Predictions of a model fitted to DFT:

ML-r²SCAN predicts that YTiRu2 (P4/mmm) has an estimated Eg (with SOC) of 0.00 eV. ML-r²SCAN gives TlAgHg2H8 (P2/m) an estimated Eg (with SOC) of 1.33 eV.